{"compound": "Im-3m W (110) with a P42/mnm CrO2 (110) overlayer", "method": "ML-r2SCAN+rVV10", "remark": "this method failed a lab check", "work of separation W_sep [J/m²]": 4.02}
{"compound": "Pnma Sb2S3 (100) with a P4/nmm PrSF (001) overlayer", "method": "ML-r2SCAN+rVV10", "remark": "this method failed a lab check", "work of separation W_sep [J/m²]": 0.31}
{"compound": "Fm-3m SrTe (100) with a P63/mmc Tm (0001) overlayer, fit 2", "method": "ML-r2SCAN+rVV10", "remark": "this method failed a lab check", "work of separation W_sep [J/m²]": 0.89}
{"compound": "I4/mmm BaO2 (001) with a P42/m La2Pd2O5 (100) overlayer", "method": "ML-r2SCAN+rVV10", "remark": "this method failed a lab check", "work of separation W_sep [J/m²]": 0.83}
{"compound": "Fd-3m Si (100) with a Fmmm Rb2P3 (011) overlayer", "method": "ML-r2SCAN+rVV10", "remark": "this method failed a lab check", "work of separation W_sep [J/m²]": 0.92}
{"compound": "F-43m GaP (100) with a P4/nmm LaSF (001) overlayer, fit 2", "method": "ML-r2SCAN+rVV10", "remark": "this method failed a lab check", "work of separation W_sep [J/m²]": 0.93}
{"compound": "I41/amd TiO2 (112) with an Im-3m Cs (110) overlayer", "method": "ML-r2SCAN+rVV10", "remark": "this method failed a lab check", "work of separation W_sep [J/m²]": 0.92}
{"compound": "Pnma LaAlO3 (110) with a Cmcm CrB (010) overlayer", "method": "ML-r2SCAN+rVV10", "remark": "this method failed a lab check", "work of separation W_sep [J/m²]": 1.86}
{"compound": "P-4m2 InGaSb2 (100) [zincblende (110)] with an I4/mcm Ni2B (110) overlayer", "method": "ML-r2SCAN+rVV10", "remark": "this method failed a lab check", "work of separation W_sep [J/m²]": 2.56}
{"compound": "P21/c Ba3P14 (010) with a P21/c Pd7Se2 (001) overlayer", "method": "ML-r2SCAN+rVV10", "remark": "this method failed a lab check", "work of separation W_sep [J/m²]": 1.77}
{"compound": "Fm-3m Pd(100) on Fm-3m YN(100)", "method": "ML-r2SCAN+rVV10", "remark": "this method failed a lab check", "work of separation W_sep [J/m²]": 2.28}
{"compound": "Pnma GdAlO3 (100) with a Fm-3m YH2 (111) overlayer", "method": "ML-r2SCAN+rVV10", "remark": "this method failed a lab check", "work of separation W_sep [J/m²]": 1.41}
{"compound": "P4/nmm AgLaOS (001) with a P3121 GeO2 (10-11) overlayer", "method": "ML-r2SCAN+rVV10", "remark": "this method failed a lab check", "work of separation W_sep [J/m²]": 1.23}
{"compound": "R3c BiAlO3 (11-20) with a P4/nmm ZrS (001) overlayer", "method": "ML-r2SCAN+rVV10", "remark": "this method failed a lab check", "work of separation W_sep [J/m²]": 1.49}
{"compound": "Fm-3m PbF2 (111) with a Fm-3m MgO (100) overlayer", "method": "ML-r2SCAN+rVV10", "remark": "this method failed a lab check", "work of separation W_sep [J/m²]": 0.67}
{"compound": "Pbca HfO2 (001) with a Fm-3m YH2 (111) overlayer", "method": "ML-r2SCAN+rVV10", "remark": "this method failed a lab check", "work of separation W_sep [J/m²]": 1.78}
{"compound": "C2/m CuNbO3(021) on Fd-3m Ge(100), fit 2", "method": "ML-r2SCAN+rVV10", "remark": "this method failed a lab check", "work of separation W_sep [J/m²]": 1.09}
{"compound": "R-3m NaYS2 (0001) with a Cmcm ScGe (010) overlayer, fit 2", "method": "ML-r2SCAN+rVV10", "remark": "this method failed a lab check", "work of separation W_sep [J/m²]": 0.61}
{"compound": "Pm-3m LuMg (100) with a P63/mmc Ru (10-10) overlayer", "method": "ML-r2SCAN+rVV10", "remark": "this method failed a lab check", "work of separation W_sep [J/m²]": 4.35}
{"compound": "C2/c Sc2Se3O10 (110) with a Fm-3m HgF2 (110) overlayer", "method": "ML-r2SCAN+rVV10", "remark": "this method failed a lab check", "work of separation W_sep [J/m²]": 0.84}
{"compound": "C2/m NiPS3 (001) with a Fd-3m YRh2 (100) overlayer", "method": "ML-r2SCAN+rVV10", "remark": "this method failed a lab check", "work of separation W_sep [J/m²]": 2.12}
{"compound": "Pmn21 Cu2CdSiSe4 (110) with a P3221 SiO2 (10-10) overlayer", "method": "ML-r2SCAN+rVV10", "remark": "this method failed a lab check", "work of separation W_sep [J/m²]": 1.12}
{"compound": "Fm-3m Mg2Si(111) on P-3m1 Sm2O2S(0001)", "method": "ML-r2SCAN+rVV10", "remark": "this method failed a lab check", "work of separation W_sep [J/m²]": 0.81}
{"compound": "Fm-3m Rb2Se (110) with a Pcca BiGaO3 (001) overlayer", "method": "ML-r2SCAN+rVV10", "remark": "this method failed a lab check", "work of separation W_sep [J/m²]": 0.70}
{"compound": "Fm-3m BaO(100) on Pbam Ca2SnO4(101)", "method": "ML-r2SCAN+rVV10", "remark": "this method failed a lab check", "work of separation W_sep [J/m²]": 0.96}
{"compound": "Pnnm RuAs2 (010) with a Fm-3m Au (111) overlayer", "method": "ML-r2SCAN+rVV10", "remark": "this method failed a lab check", "work of separation W_sep [J/m²]": 1.65}
{"compound": "P2/c GdTaO4(001) on Fd-3m Si(111)", "method": "ML-r2SCAN+rVV10", "remark": "this method failed a lab check", "work of separation W_sep [J/m²]": 1.55}
{"compound": "I4/mmm Ba2SnO4 (001) with an I-43m Li3NbO4 (100) overlayer", "method": "ML-r2SCAN+rVV10", "remark": "this method failed a lab check", "work of separation W_sep [J/m²]": 0.99}
{"compound": "Pmmn Cu3Sn(100) on P3221 SiO2(10-10), fit 3", "method": "ML-r2SCAN+rVV10", "remark": "this method failed a lab check", "work of separation W_sep [J/m²]": 1.77}
{"compound": "Pnma Ni3B (011) with a P-6m2 TaN (10-10) overlayer", "method": "ML-r2SCAN+rVV10", "remark": "this method failed a lab check", "work of separation W_sep [J/m²]": 3.06}
{"compound": "P3121 Te (10-10) with an Amm2 BaTiO3 (100) overlayer", "method": "ML-r2SCAN+rVV10", "remark": "this method failed a lab check", "work of separation W_sep [J/m²]": 0.41}
{"compound": "P-4m2 Ga2AsP (100) [zincblende (110)] with an I-42d ZnSnP2 (100) overlayer", "method": "ML-r2SCAN+rVV10", "remark": "this method failed a lab check", "work of separation W_sep [J/m²]": 1.07}